At the ML-HSE06 hybrid DFT level, Ag2ZrO3 (Cmcm) (remark: without LO-TO splitting) shows a top optical phonon of 735 cm⁻¹.